Neural-network predictions for materials that may not exist (not calculations).

[ML-r²SCANh] orthorhombic gadolinium molybdate: static dielectric constant = 8.0
[ML-r²SCAN and HSE06] Bi7CaLa7O32Te (P2, #3): static dielectric constant = 18.0
[ML-r2SCAN] Al7Si2P7 (R3m): static dielectric constant = 10.3
[ML-r²SCAN+U and HSE06] La4O12PdTi3 (P-1, #2): static dielectric constant = 46.5
[ML-r2SCAN] Sr6Tl2In4Te10S5 (P4/mmm): static dielectric constant = 22.6
[ML-HSEsol] ordered Nd2Te0.5Se2.5 (I-4, #82): static dielectric constant = 21.1
[ML-r2SCAN] ZnSnN2 (zinc tin nitride) (P3m1, #156): static dielectric constant = 29.5
[ML-r2SCAN] KLi3O4Th (Pnma, #62): static dielectric constant = 14.2
[ML-r²SCAN+U] CoO3Y (R-3c, #167): static dielectric constant = 22.8
[ML-r2SCAN] CrMoO6 (P21/c): static dielectric constant = 11.4
[ML-r2SCAN] KZnF3 (potassium zinc trifluoride) (P63/mmc, #194): static dielectric constant = 8.8
[ML-r2SCAN] ordered Sn0.5Ge0.5N (I-42d, #122): static dielectric constant = 18.4
[ML-r2SCAN] B2MoO20Sr4W4 (Cc, #9): static dielectric constant = 13.7
[ML-r2SCAN] AcKO8W2 (C2/m, #12): static dielectric constant = 12.2
[ML-r²SCAN+U and HSE06] ZnMn2SnO6 (R3): static dielectric constant = 16.4
[ML-r²SCAN and r²SCAN+rVV10] Be3MgSe4 (I-42m, #121): static dielectric constant = 7.6
[ML-HSEsol] AlAs5Ca2SeSi2Zn (P1, #1): static dielectric constant = 15.4
[ML-r2SCAN] BaCaO4Si (Pnma, #62): static dielectric constant = 11.9
[ML-r²SCAN+U and PBEsol+U] Al8Ba2S13 (Pm, #6): static dielectric constant = 12.7
[ML-HSE06] Ce2O6Zr (Pnma, #62): static dielectric constant = 32.9
[ML-r2SCAN] BaF4O2Rb2Te (Pmn21, #31): static dielectric constant = 8.1
[ML-r2SCAN] BiSe5Sr2Y (C2/m, #12): static dielectric constant = 24.0
[ML-r2SCAN] Ta2Rh2InSb (I-42d): static dielectric constant = 27.3
[ML-r²SCAN and r²SCAN+rVV10] Sb3ScTe6 (P-1, #2): static dielectric constant = 41.5